Values estimated by a neural network:

- Pt (100)/MgCu2 (100): ML-r2SCAN+rVV10 (remark: this method failed a lab check) work of separation 4.35 J/m²